Estimated by a model fitted to DFT

Within estimated HSE06, C substituting for Mg adjacent to Li on the Mg sublattice in rock-salt MgO (remark: shallow levels aren't counted) is found to have a -1/-2 charge-state transition energy above the VBM of 5.92 eV.
Within ML-predicted HSE06, Cl at an O site next to Nb at a Sn site in rutile SnO2 (P42/mnm) is found to have a binding energy (positive if they attract) (Fermi level at the conduction band's bottom) of -0.37 eV.